At the ML-r2SCAN meta-GGA level, melt-quenched amorphous Fe53Co35Zr12 (remark: a learned potential made the glass) shows a formation energy relative to the pure elements of 0.02 eV per atom.

At the ML-r2SCAN meta-GGA level, Sc2CdS4 (Fd-3m) (remark: without LO-TO splitting) shows a highest optical phonon frequency at Γ of 375 1/cm.

At the ML-r2SCAN meta-GGA level, Ca3La3Y3PS (P4/nmm) shows a plasma frequency of 2.08 eV.

At the ML-HSE06 + SOC level, the junction between Hg0.625Cd0.375S0.3125Se0.6875 and HgxMg1−xSe (x = 0.125) grown on ZnTe(110) (remark: this method failed a lab check) shows a band offset VBM(first layer) − VBM(second layer) of 0.73 eV.